Estimates, from a fitted model

Columns: ML-estimated volume per atom [Å³]; ML-estimated energy of formation [eV/atom]
LiCu3Ge4S12 | 21, -0.51
NaInSnSe4 | 30, -0.71
V3C9Se22 | 26, 0.20
Rb3C2Cl5 | 28, -1.33
Sr1.96Eu0.04Si5N8 | 12.2, -1.39
CoBiHPbC2O9 | 11.8, -1.33
CsS4OF9 | 17.5, -1.78
Te2C7N2F5 | 15.4, -0.40
Zn3Ge6O8N8H10 | 11.3, -0.89
Na15Os3O14 | 13.5, -1.56
BaCr2P2O12 | 13.9, -2.25
Zn3B4O6F6 | 10.1, -2.66
KGdAs2S7 | 25, -0.83
NaHf2PdF11 (C2/m) | 14.8, -3.35
SbC5F6 | 14.5, -0.99
BH5CSeO2 | 11.2, -0.82
SrHf2N4 | 13.5, -1.54
Nd3ClO4 | 17.4, -3.62
YTeNbBi2O9 | 14.3, -2.14
Ba2CN2Cl | 23, -1.50
Ca7Ag3 | 33, -0.22
K2NiSO5 | 14.1, -1.85
Rb2BAu | 33, -0.05
LaCrGe2.94Si0.06 | 19.1, -0.52